Machine-learning estimates, not calculations

[ML-r2SCAN+rVV10] NdPt2 (110)/Au (111) stack: work of separation = 2.6 J m-2
[ML-r2SCAN+rVV10] Cmcm ZrSi(001) on Im-3m Mo(111): work of separation = 3.45 J m-2
[ML-r2SCAN+rVV10] Pm-3m SrHg(100) on I-42d ZnSnAs2(100) (remark: this method failed a lab check: work of separation): work of separation = 1.71 J m-2
[ML-r2SCAN+rVV10] P6/mmm NbB2(0001) on P63/mmc NiSb(0001): work of separation = 4.3 J m-2
[ML-r2SCAN+rVV10] CuAl2 (101)/V2GaC (0001) stack: work of separation = 4.03 J m-2
[ML-r2SCAN+rVV10] WTe2 (001)/Cu2O (111) stack (remark: this method failed a lab check: work of separation): work of separation = 0.54 J m-2
[ML-r2SCAN+rVV10] Nb3B2 (100)/NiSi2 (110) stack: work of separation = 3.49 J m-2
[ML-r2SCAN+rVV10] YCu5 (11-21)/Sb2TeSe2 (0001) stack (remark: this method failed a lab check: work of separation): work of separation = 1.49 J m-2